At the ML-r2SCAN+rVV10 level, U8Tc3O4Sc (space group Cm) shows a volume per atom of 16.9 Å³/atom.
According to ML-r2SCAN shifted to the HSE06 gap, In2CaTeS6 (space group C2/c) has a long-wavelength Δn of 0.182.
At the ML-HSE06 + spin-orbit coupling level, the Al0.1875Ga0.8125N/ZnO heterojunction on a (0001) In0.3125Al0.6875N substrate shows an estimated E_g(second layer) of 2.59 eV.
At the ML-r2SCAN level, Sn3Pd4Sr2 (space group Cmce) shows a vibrational free energy at 600 K of -226 meV atom⁻¹.
At the ML-r2SCAN+rVV10 level, a (21-30)-oriented AlP surface (space group P63mc) shows an estimated band gap at the surface of 1.99 eV.
At the ML-r2SCAN shifted to the HSE06 gap level, Er2Si2O7 (space group P-1) shows an α_direct at λ = 589 nm of 0.0 per μm.
According to ML-r2SCAN+rVV10, ThSr3Na2S6 (space group C2/m) has an electron density-of-states effective mass of 1.06 mₑ.
At the ML-r2SCAN level, LuEr2C2 (space group P63/mmc) shows a mean imaginary dielectric constant ε₂ due to interband transitions at wavelengths of 800 to 2500 nm of 8.6.
At the ML-r2SCAN+rVV10 and r2SCAN level, CdSe (space group F-43m) shows a maximum shear piezoelectric coefficient d of 9.7 pC/N.
At the ML-r2SCAN+rVV10 level, BeLaCaTeS2 (space group Cmcm) shows a C13 of 29 GPa.
At the ML-r2SCAN+rVV10 level, SrCaBeAs2 (space group Pm) shows a density-of-states mass m_d* for holes of 0.59 mₑ.
According to ML-r2SCAN, CuMo2V3 (space group P4/mmm) has a longitudinal wave velocity of 5.94 km s⁻¹.
At the ML-r2SCAN+U level, CrMn5O8 (space group C2/m) shows a hole mass parallel to the c-axis of 3.2 mₑ.
According to ML-r2SCAN+rVV10, Ta3TeBr4Cl3 (space group P3m1) has a ρ of 6.37 g/cm3.
At the ML-r2SCAN level, AuCr2Sb (space group Cmcm) shows a total solar absorptance of an opaque surface of 47.9 %.
According to ML-r2SCAN, Cu2Co3In28Sr3 (space group P-62m) has a root-mean-square Fermi velocity of 4.57 ×10⁵ m/s.